Approximate values: calculated results with some random noise added.

The approximate hybrid DFT (HSE06) data give the complex binding energy for neutral pair from neutral constituents (positive if bound) for B on Mg's site next to Ti on Mg's site in MgO (Fm-3m) (remark: B_Mg–Ti_Mg can rearrange into a lower defect) as 0.23 eV.
Evaluating the p-SBH for tetragonal Mo₂B(101) on a trigonal MgI₂(0001) substrate (remark: this method failed a lab check: a barrier's change between two metals on one substrate) with approximate r2SCAN+rVV10 with HSE06 band edges gives 3.49 eV.
For reference, the approximate DFT (r2SCAN) segregation energy per defect for a Σ11(113) rhodium boundary with its compressed lattice site occupied by Si solute is about -0.1 eV.
We consider substitutional P on Si site 5 (1 Ti and 4 Si neighbours) in plane 1 of the a-Ti₀.₅₀Si₀.₅₀/Si contact (wide sample 6), for which the approximate r2SCAN (VASP, unrelaxed, cutoff ev: 450, datasets: semicore) E_seg (bulk → site) is about -0.3 eV.
For Zn in place of Ge or Si at the interface of Si0.5Ge0.5 on Si(110) (1.19×10¹⁴ per cm²) (remark: the alloy is an ordered stand-in), the approximate hybrid DFT (HSE06) segregation energy from bulk Si₀.₅Ge₀.₅ is 0.04 eV.
Approximate hybrid DFT (HSE06) segregation energy from bulk Si for Sn replacing Ge or Si at the interface between Si₀.₇₅Ge₀.₂₅ and the Si(110) substrate (1.19×10¹⁴ atoms/cm²) (remark: the alloy is an ordered stand-in): 0.0 eV.
Applied to O_N at the AlN/GaN(0001) interface (2.85×10¹⁴ atoms/cm²), approximate hybrid DFT (HSE06) gives the partitioning energy (bulk AlN minus bulk GaN) as 0.4 eV.
